Estimates, from a fitted model

For each compound: ML-estimated Debye temperature [K]; ML-estimated volume per atom V₀ [Å^3]; ML-estimated melting point [K]; ML-estimated formation enthalpy [eV/at.]; ML-estimated bulk modulus B [GPa]
Al2 Ru2 Y1 = 334 17.4 1832 -0.60 128
Pd3 Zr5 = 232 19.7 1514 -0.53 127
TaAlNi1.9Mn0.1 = 290 13.3 1733 -0.44 191
N3Tm2 = 397 13.3 1956 -1.54 159
Fe₂.₆₄SiO₀.₄Te₁.₆ = 237 18.1 1211 -0.34 47.0
BaPtBi = 154 30 1413 -0.88 61
Sr₂ZnMo₀.₃₁W₀.₆₉O₆ = 370 12.5 1828 -2.67 140
Ca1 Nb3 = 223 21 1629 0.10 102
Au3 C1 Zn1 = 166 15.4 986 0.20 128
Te₀.₀₄Se₀.₉₆ = 153 28 505 0.02 15.2
O13 Sb2 Se4 = 281 14.4 902 -1.12 30.8
LaSi12Ru4 = 553 14.9 1794 -0.49 168
Ni2 Re2 Si3 Zr2 = 419 14.4 2096 -0.76 205
Li2 O1 Ta2 V2 = 342 13.4 1586 -0.72 155
La1 Pd1 Si1 = 243 22 1621 -0.96 106
Cl6 Ir1 Sr2 Y1 = 210 26 1063 -2.25 38.0